Surrogate-model predictions

With estimated DFT-r2SCAN, we obtain for Zn(i) diffusion in diamond-cubic C (net charge 0) a migration barrier of 2.4 eV.
Calculations on the (C(Mg)–Cu(Mg)) defect complex in rock-salt MgO with surrogate DFT-HSE06 (remark: shallow levels aren't counted) yield a (+/−) thermodynamic transition level above the valence band edge of 4.55 eV.
Calculations on Nb on Hf's site next to Y on Si's site in HfSiO4 (I41/amd) with ML-estimated DFT-HSE06 yield a binding energy of the complex for (Nb(Hf)-Y(Si))^{2-} formed from Nb(Hf)^{-} + Y(Si)^{-} (isolated defects minus complex) of -0.05 eV.
With estimated DFT-HSE06, we obtain for the (Mg(Al)–F(i)) defect complex in sapphire (Al2O3) a binding energy of the complex for neutral defects (isolated defects minus complex) of 1.11 eV.
With estimated DFT-HSE06, we obtain for the (Al(Zr)–v(Hf)) defect complex in ordered Hf0.5Zr0.5O2 (Pc) (compositionally ordered alloy) a binding energy of the complex for Fermi level at the host's own trapped hole's level (isolated defects minus complex) of 0.84 eV.
Calculations on the (Si(i)–Si(i)) defect complex in diamond cubic Si (Fd-3m) with estimated DFT-HSE06 yield a binding energy of the complex for (Si(i)-Si(i))^{0} formed from Si(i)^{0} + Si(i)^{0} (isolated defects minus complex) of 3.64 eV.
Calculations on the (B(Si)–Be(i)) defect complex in quartz (SiO2) (P3221) with surrogate DFT-HSE06 yield a binding energy of the complex for E_F at the VBM (isolated defects minus complex) of 1.37 eV.
With estimated DFT-HSE06, we obtain for Zr on B's site next to interstitial vanadium (V, which isn't a vacancy) in h-BN (P63/mmc) a binding energy of the complex for (Zr(B)-vanadium(i))^{2+} formed from Zr(B)^{+} + vanadium(i)^{+} (isolated defects minus complex) of 0.17 eV.
With estimated DFT-HSE06, we obtain for the (Hf(O)–N(O)) defect complex in monoclinic HfO2 a binding energy of the complex for (Hf(O)-N(O))^{5+} formed from Hf(O)^{6+} + N(O)^{-} (isolated defects minus complex) of 2.61 eV.
Calculations on the (K(C)–N(C)) defect complex in 4H-SiC with surrogate DFT-HSE06 yield a binding energy of the complex for (K(C)-N(C))^{3+} formed from K(C)^{2+} + N(C)^{+} (isolated defects minus complex) of -0.05 eV.
With ML-predicted DFT-HSE06, we obtain for the (P(O)–Re(In)) defect complex in bixbyite In2O3 (Ia-3) a binding energy of the complex for (P(O)-Re(In))^{0} formed from P(O)^{-} + Re(In)^{+} (isolated defects minus complex) of 1.43 eV.
Calculations on the complex formed by a fluorine atom occupying an oxygen lattice site and a vanadium interstitial in wurtzite BeO (P63mc) with ML-estimated DFT-HSE06 yield a binding energy of the complex for (F(O)-vanadium(i))^{+} formed from F(O)^{+} + vanadium(i)^{0} (isolated defects minus complex) of 1.03 eV.
With ML-DFT-HSE06, we obtain for the (C(O)–Nb(Ga)) defect complex in monoclinic Ga2O3 (remark: shallow levels aren't counted) a (6+/2+) thermodynamic transition level above the valence band edge of 1.66 eV.
With ML-predicted DFT-HSE06, we obtain for Ti on W's site next to interstitial Cu in 2H-WSe2 (P63/mmc) a binding energy of the complex for E_F at midgap (isolated defects minus complex) of 0.96 eV.
Calculations on Pt(i) diffusion in zinc-blende InP (net charge 0) with ML-DFT-r2SCAN yield a migration barrier of 0.75 eV.
With ML-DFT-HSE06, we obtain for the (Al(Si)–Cd(Si)) defect complex in beta-Si3N4 (P63/m) a binding energy of the complex for E_F at midgap (isolated defects minus complex) of -1.27 eV.
With ML-DFT-HSE06, we obtain for the (Cu(Ga)–Sr(Ga)) defect complex in wurtzite GaN (remark: shallow levels aren't counted) a (2−/3−) thermodynamic transition level above the valence band edge of 2.38 eV.
Calculations on the (K(Zr)–Sc(Zr)) defect complex in baddeleyite (ZrO2) with ML-predicted DFT-HSE06 yield a binding energy of the complex for E_F at midgap (isolated defects minus complex) of -0.35 eV.
With ML-predicted DFT-HSE06, we obtain for the (v(Ge)–Ni(i)) defect complex in quartz-type GeO2 a binding energy of the complex for (v(Ge)-Ni(i))^{+} formed from v(Ge)^{0} + Ni(i)^{+} (isolated defects minus complex) of 3.03 eV.
Calculations on Sb(i) diffusion in rutile SnO2 (singly positive) with estimated DFT-HSE06 yield a migration barrier of 0.9 eV.
With ML-DFT-HSE06, we obtain for the (Hf(Al)–I(N)) defect complex in wurtzite AlN (P63mc) a binding energy of the complex for neutral defects (isolated defects minus complex) of 1.13 eV.
Calculations on the (S(Ge)–Cr(i)) defect complex in diamond-cubic Ge with surrogate DFT-HSE06 yield a binding energy of the complex for E_F at the VBM (isolated defects minus complex) of 0.54 eV.
With estimated DFT-r2SCAN, we obtain for diffusion of the Cr(Ru)-v(Ru) complex in hcp Ru a migration barrier of 2.12 eV.
Calculations on the (C(S)–Lu(Mo)) defect complex in 2H-MoS2 (P63/mmc) with ML-estimated DFT-HSE06 (remark: shallow levels aren't counted) yield a (−/2−) thermodynamic transition level above the valence band edge of 1.28 eV.